CdTe–Zn0.25Mg0.75Se0.0625Te0.9375 heterointerface (substrate: Hg0.4375Mg0.5625Te(110))
functional: ML-HSE06+SOC
remark: this method failed a lab check
VBO (CdTe − Zn0.25Mg0.75Se0.0625Te0.9375): 0.51 eV

In0.1875Al0.6875Ga0.125N–AlGaN (12.5% Al) heterointerface (substrate: GaN(0001))
functional: ML-HSE06+SOC
remark: this method failed a lab check
VBO (In0.1875Al0.6875Ga0.125N − Al0.125Ga0.875N): -0.17 eV

In0.625Al0.375As/Hg0.3125Cd0.6875S0.3125Se0.6875 on In0.125Al0.875As(001)
functional: ML-HSE06+SOC
remark: this method failed a lab check
VBO (In0.625Al0.375As − Hg0.3125Cd0.6875S0.3125Se0.6875): 0.51 eV

In0.8125Ga0.1875As0.5625P0.4375–AlGaSb (87.5% Al) heterointerface (substrate: AlAs0.25Sb0.75(001))
functional: ML-HSE06+SOC
remark: this method failed a lab check
VBO (In0.8125Ga0.1875As0.5625P0.4375 − Al0.875Ga0.125Sb): -0.41 eV

AlGaAs (50% Al)–In0.125Ga0.875As0.625P0.375 heterointerface (substrate: GaP(110))
functional: ML-HSE06+SOC
remark: this method failed a lab check
VBO (Al0.5Ga0.5As − In0.125Ga0.875As0.625P0.375): -0.12 eV

ZnSe–GaAlP (75% Ga) heterointerface (substrate: In0.625Al0.375As(001))
functional: ML-HSE06+SOC
remark: this method failed a lab check
VBO (ZnSe − Ga0.75Al0.25P): -0.51 eV

In0.5625Al0.0625Ga0.375As/In0.625Ga0.375As on In0.5Ga0.5As(110)
functional: ML-HSE06+SOC
remark: this method failed a lab check
VBO (In0.5625Al0.0625Ga0.375As − In0.625Ga0.375As): -0.06 eV

In0.25Ga0.75As0.875Sb0.125–CdMgS (25% Cd) heterointerface (substrate: GaAs(001))
functional: ML-HSE06+SOC
remark: this method failed a lab check
VBO (In0.25Ga0.75As0.875Sb0.125 − Cd0.25Mg0.75S): 2.45 eV

Zn0.3125Cd0.6875S0.4375Te0.5625–In0.8125Al0.1875As0.9375P0.0625 heterointerface (substrate: ZnTe(001))
functional: ML-HSE06+SOC
remark: this method failed a lab check
VBO (Zn0.3125Cd0.6875S0.4375Te0.5625 − In0.8125Al0.1875As0.9375P0.0625): -0.29 eV

Al0.3125Ga0.6875As0.125Sb0.875–AlP heterointerface (substrate: GaP(110))
functional: ML-HSE06+SOC
remark: this method failed a lab check
VBO (Al0.3125Ga0.6875As0.125Sb0.875 − AlP): 2.13 eV

Zn0.5Cd0.5Se0.125Te0.875–InPSb (56.25% Sb) heterointerface (substrate: GaAs0.25Sb0.75(001))
functional: ML-HSE06+SOC
remark: this method failed a lab check
VBO (Zn0.5Cd0.5Se0.125Te0.875 − InP0.4375Sb0.5625): -0.46 eV

Al0.8125Ga0.1875As/In0.3125Al0.6875As on In0.0625Al0.9375As(001)
functional: ML-HSE06+SOC
remark: this method failed a lab check
VBO (Al0.8125Ga0.1875As − In0.3125Al0.6875As): -0.17 eV

Cd0.1875Zn0.8125S/CdSe on InP(001)
functional: ML-HSE06+SOC
remark: this method failed a lab check
VBO (Cd0.1875Zn0.8125S − CdSe): -0.36 eV

Al0.5625Ga0.4375As0.3125Sb0.6875/Al0.6875Ga0.3125Sb on InAs(001)
functional: ML-HSE06+SOC
remark: this method failed a lab check
VBO (Al0.5625Ga0.4375As0.3125Sb0.6875 − Al0.6875Ga0.3125Sb): -0.06 eV

GaAsSb (62.5% Sb)–GaAs heterointerface (substrate: GaAs(001))
functional: ML-HSE06+SOC
remark: this method failed a lab check
VBO (GaAs0.375Sb0.625 − GaAs): 0.81 eV

Si0.75Ge0.125Sn0.125–SiGe (28.125% Ge) heterointerface (substrate: Si0.5Ge0.5(001))
functional: ML-HSE06+SOC
remark: this method failed a lab check
VBO (Si0.75Ge0.125Sn0.125 − Si0.71875Ge0.28125): 0.21 eV

In0.125Ga0.875As0.1875Sb0.8125/GaSb on GaAs0.1875Sb0.8125(110)
functional: ML-HSE06+SOC
remark: this method failed a lab check
VBO (In0.125Ga0.875As0.1875Sb0.8125 − GaSb): -0.11 eV

In0.5Al0.1875Ga0.3125As/ZnS0.5625Te0.4375 on In0.6875Ga0.3125P(001)
functional: ML-HSE06+SOC
remark: this method failed a lab check
VBO (In0.5Al0.1875Ga0.3125As − ZnS0.5625Te0.4375): 0.48 eV

Si0.34375Ge0.65625/Hg0.4375Zn0.5625S0.4375Se0.5625 on Si0.25Ge0.75(001)
functional: ML-HSE06+SOC
remark: this method failed a lab check
VBO (Si0.34375Ge0.65625 − Hg0.4375Zn0.5625S0.4375Se0.5625): 0.84 eV

Al0.8125Ga0.1875As/InAs on InAs0.625Sb0.375(001)
functional: ML-HSE06+SOC
remark: this method failed a lab check
VBO (Al0.8125Ga0.1875As − InAs): -0.04 eV

In0.3125Al0.125Ga0.5625P0.6875Sb0.3125/GaAs0.3125P0.6875 on GaAs(001)
functional: ML-HSE06+SOC
remark: this method failed a lab check
VBO (In0.3125Al0.125Ga0.5625P0.6875Sb0.3125 − GaAs0.3125P0.6875): 0.45 eV

CdS0.25Se0.375Te0.375–CdSeTe (25% Te) heterointerface (substrate: CdSe0.75Te0.25(001))
functional: ML-HSE06+SOC
remark: this method failed a lab check
VBO (CdS0.25Se0.375Te0.375 − CdSe0.75Te0.25): 0.05 eV

In0.625Al0.375As0.25P0.75–Al0.75Ga0.25As0.6875Sb0.3125 heterointerface (substrate: GaAs(001))
functional: ML-HSE06+SOC
remark: this method failed a lab check
VBO (In0.625Al0.375As0.25P0.75 − Al0.75Ga0.25As0.6875Sb0.3125): -0.60 eV

GaAsP (25% P)–AlAsP (62.5% P) heterointerface (substrate: GaAs(001))
functional: ML-HSE06+SOC
remark: this method failed a lab check
VBO (GaAs0.75P0.25 − AlAs0.375P0.625): 0.71 eV

In0.25Ga0.75As/Al0.5625Ga0.4375As0.6875P0.3125 on AlAs(110)
functional: ML-HSE06+SOC
remark: this method failed a lab check
VBO (In0.25Ga0.75As − Al0.5625Ga0.4375As0.6875P0.3125): 0.54 eV

CdMgS (31.25% Cd)–Si heterointerface (substrate: Ge(001))
functional: ML-HSE06+SOC
remark: this method failed a lab check
VBO (Cd0.3125Mg0.6875S − Si): -1.93 eV

InAs/InAs0.75P0.25 on InP(001)
functional: ML-HSE06+SOC
remark: this method failed a lab check
VBO (InAs − InAs0.75P0.25): 0.13 eV

InGaAs (56.25% In)–InP heterointerface (substrate: InAs(001))
functional: ML-HSE06+SOC
remark: this method failed a lab check
VBO (In0.5625Ga0.4375As − InP): 0.38 eV

In0.625Al0.0625Ga0.3125As–AlGaAs (43.75% Al) heterointerface (substrate: InP(001))
functional: ML-HSE06+SOC
remark: this method failed a lab check
VBO (In0.625Al0.0625Ga0.3125As − Al0.4375Ga0.5625As): 0.06 eV

ZnS0.1875Se0.4375Te0.375/Al0.8125Ga0.1875P on GaP(001)
functional: ML-HSE06+SOC
remark: this method failed a lab check
VBO (ZnS0.1875Se0.4375Te0.375 − Al0.8125Ga0.1875P): 0.79 eV

Mg0.3125Cd0.125Zn0.5625O/Al0.5625Ga0.4375N on ZnO(0001)
functional: ML-HSE06+SOC
remark: this method failed a lab check
VBO (Mg0.3125Cd0.125Zn0.5625O − Al0.5625Ga0.4375N): 0.09 eV

Ge–In0.75Al0.25As0.75P0.25 heterointerface (substrate: InP(001))
functional: ML-HSE06+SOC
remark: this method failed a lab check
VBO (Ge − In0.75Al0.25As0.75P0.25): 0.82 eV